Estimated by a model fitted to DFT

{"compound": "P6₃/mcm Zr₅Al₃C(10-10)/Pm-3m PrMg(100) interface", "method": "surrogate r2SCAN+rVV10", "W_sep [J m⁻²]": 2.2}
{"compound": "P4/mmm MnPd(101)/Fm-3m TaN(100) interface", "method": "surrogate r2SCAN+rVV10", "W_sep [J m⁻²]": 2.4}
{"compound": "P63/mmc Zr3Al3C5(0001) on Pm-3m LaZn(111)", "method": "surrogate r2SCAN+rVV10", "W_sep [J m⁻²]": 2.4}
{"compound": "Fm-3m Pt(110)/Cmc2₁ Ca₃Ti₂O₇(100) interface", "method": "surrogate r2SCAN+rVV10", "remark": "this method failed a lab check: work of separation", "W_sep [J m⁻²]": 1.6}